Estimates from a network trained on simulations for known or invented materials (not simulated directly)

KNb0.5Sb0.5O3/SrHfO3 on CaZr0.5Ge0.5O3(001) by an ML model of a dielectric-dependent hybrid + spin-orbit coupling (remark: this method failed a lab check) -> conduction-band offset (SrHfO3 minus KNb0.5Sb0.5O3) 1.65 eV
interface of SrZr0.25Hf0.75O3 with Ba0.5Sr0.5Hf0.75Ti0.25O3 grown on BaTiO3(001) by an ML model of a dielectric-dependent hybrid + spin-orbit coupling (remark: this method failed a lab check) -> conduction-band offset (Ba0.5Sr0.5Hf0.75Ti0.25O3 minus SrZr0.25Hf0.75O3) -1.34 eV
interface of PbSnO3 with LaSc0.25Y0.75O3 grown on PrScO3(001) by an ML model of a dielectric-dependent hybrid + spin-orbit coupling (remark: this method failed a lab check) -> conduction-band offset (LaSc0.25Y0.75O3 minus PbSnO3) 3.16 eV
LaScO3/Ba0.5Ca0.5SnO3 on LaInO3(001) by an ML model of a dielectric-dependent hybrid + spin-orbit coupling (remark: this method failed a lab check) -> conduction-band offset (Ba0.5Ca0.5SnO3 minus LaScO3) -3.07 eV